Surrogate-model predictions

estimated HSE06 gives the Ta_W substitutional defect as a nearest neighbour of one P atom in place of a host W atom in tungstenite (WS2) in P63/mmc (remark: shallow levels aren't counted) a transition level above valence band (-1/-2) of 0.71 eV.
ML-predicted HSE06 gives the nearest-neighbour pair of a single Mn atom replacing Ca and the Br_F substitutional defect in fluorite CaF2 (remark: shallow levels aren't counted) an energy of the +4/+3 transition above the valence band top of 0.59 eV.